Estimates for ideal, clean interfaces

According to ML-predicted r2SCAN+rVV10, F-43m HoNiSb(110) on Pnma GeS(100) has a W$_{sep}$ of 1 J/m².
According to ML-predicted r2SCAN+rVV10, hexagonal NbB$_2$(10-11) grown on tetragonal PbTiO$_3$(100) (remark: this method failed a lab check: work of separation) has a W$_{sep}$ of 1.6 J/m².
According to ML-predicted r2SCAN+rVV10, cubic Fe(100) grown on hexagonal BaAg$_5$(0001) has a W$_{sep}$ of 2 J/m².
At the ML-predicted r2SCAN+rVV10 level, cubic SrMg(111) grown on rhombohedral NiCl$_2$(0001) (remark: this method failed a lab check: work of separation) shows a W$_{sep}$ of 0.5 J/m².
At the ML-predicted r2SCAN+rVV10 level, tetragonal MoO$_2$(100) grown on tetragonal CuAlSe$_2$(103) (remark: this method failed a lab check: work of separation) shows a W$_{sep}$ of 1.4 J/m².
At the ML-predicted r2SCAN+rVV10 level, P6/mmm ScB2(10-11) on P6/mmm MgB2(10-11) shows a W$_{sep}$ of 4.7 J/m².
According to ML-predicted r2SCAN+rVV10, NaCl-type GdSb(100) grown on tetragonal Mo$_3$B$_2$(201) has a W$_{sep}$ of 2.6 J/m².
According to ML-predicted r2SCAN+rVV10, Cd(0001) on a V-terminated V$_3$Si(001) (A15 structure) substrate (remark: this method has passed no lab check, and failed one on pairs that react) has a W$_{sep}$ of 2.3 J/m².
At the ML-predicted r2SCAN+rVV10 level, hexagonal V$_2$AlC(0001) grown on cubic SnF$_3$(100) (remark: this method failed a lab check: work of separation) shows a W$_{sep}$ of 1.7 J/m².
According to ML-predicted r2SCAN+rVV10, Pnnm CrB4(100) on P63/mmc Os(0001) has a W$_{sep}$ of 4.9 J/m².
At the ML-predicted r2SCAN+rVV10 level, P-6m2 WC(11-20) on Pnma TlAgTe(101) (remark: this method failed a lab check: work of separation) shows a W$_{sep}$ of 1.8 J/m².
According to ML-predicted r2SCAN+rVV10, rhombohedral B$_{13}$C$_2$(01-15) grown on CrB-type NiB(010) has a W$_{sep}$ of 2.8 J/m².
At the ML-predicted r2SCAN+rVV10 level, face-centered cubic Pd(111) grown on cubic Ca(110) shows a W$_{sep}$ of 3.3 J/m².
At the ML-predicted r2SCAN+rVV10 level, I4/mmm La2BiO2(101) on P4/mmm MnPd(110) shows a W$_{sep}$ of 1.8 J/m².
According to ML-predicted r2SCAN+rVV10, cubic Laves phase ZrW$_2$(100) grown on tetragonal SrS$_2$(001) (remark: this method failed a lab check: work of separation) has a W$_{sep}$ of 3.3 J/m².
At the ML-predicted r2SCAN+rVV10 level, P63/mcm Zr5Al3C(10-10) on P63/mmc MnSb(10-10) shows a W$_{sep}$ of 2.3 J/m².
According to ML-predicted r2SCAN+rVV10, tetragonal BaSrTi$_2$O$_6$(100) [perovskite (110)] grown on orthorhombic Sr$_2$Nb$_2$O$_7$(010) has a W$_{sep}$ of 1 J/m².
At the ML-predicted r2SCAN+rVV10 level, rhombohedral GeTe(11-20) grown on orthorhombic InS(101) shows a W$_{sep}$ of 0.4 J/m².
At the ML-predicted r2SCAN+rVV10 level, B2 TmTl(110) grown on cubic Si(110) (remark: this method failed a lab check: work of separation) shows a W$_{sep}$ of 2.5 J/m².
According to ML-predicted r2SCAN+rVV10, P63/m Nb3S4(10-10) on Fm-3m InTe(100) has a W$_{sep}$ of 1.3 J/m².
According to ML-predicted r2SCAN+rVV10, NaCl-type HoAs(100) grown on cubic SnF$_3$(100) (remark: this method failed a lab check: work of separation) has a W$_{sep}$ of 0.9 J/m².
According to ML-predicted r2SCAN+rVV10, face-centered cubic Au(100) grown on FeB-type ZrGe(010) has a W$_{sep}$ of 2.7 J/m².
At the ML-predicted r2SCAN+rVV10 level, Pt(111) on a Ti-terminated Ti$_5$Si$_3$(0001) (Mn5Si3 structure) substrate (remark: this method has passed no lab check, and failed one on pairs that react) shows a W$_{sep}$ of 5.5 J/m².
At the ML-predicted r2SCAN+rVV10 level, I41/amd YSi2(001) on Pnma LaInO3(100) (remark: this method failed a lab check: work of separation) shows a W$_{sep}$ of 1.5 J/m².
According to ML-predicted r2SCAN+rVV10, Fm-3m ScB12(111) on Pnma MoO3(100) (remark: this method failed a lab check: work of separation) has a W$_{sep}$ of 1.9 J/m².
At the ML-predicted r2SCAN+rVV10 level, hexagonal Ta$_4$AlC$_3$(0001) grown on monoclinic TaSb$_2$(10-1) shows a W$_{sep}$ of 2.4 J/m².
According to ML-predicted r2SCAN+rVV10, rhombohedral Ni$_3$S$_2$(01-12) grown on face-centered cubic Ag(100) has a W$_{sep}$ of 1.9 J/m².
According to ML-predicted r2SCAN+rVV10, pyrite-type PdSb$_2$(100) grown on hexagonal PtSb(10-11) has a W$_{sep}$ of 1.6 J/m².
At the ML-predicted r2SCAN+rVV10 level, Au(111) on an YTaO$_4$(010) (M′-fergusonite structure) substrate (remark: this method failed a lab check: a work of adhesion's change between two substrates) shows a W$_{sep}$ of 0.5 J/m².
At the ML-predicted r2SCAN+rVV10 level, rhombohedral NaBiO$_3$(0001) grown on rhombohedral La$_4$Ti$_3$O$_{12}$(01-12) shows a W$_{sep}$ of 1.4 J/m².
At the ML-predicted r2SCAN+rVV10 level, cubic ScPd$_3$(100) grown on chalcopyrite AgAlTe$_2$(103) (remark: this method failed a lab check: work of separation) shows a W$_{sep}$ of 2.1 J/m².
According to ML-predicted r2SCAN+rVV10, Rh(111) on a BaWO$_4$(101) (scheelite structure) substrate (remark: this method failed a lab check: a work of adhesion's change between two substrates) has a W$_{sep}$ of 0.7 J/m².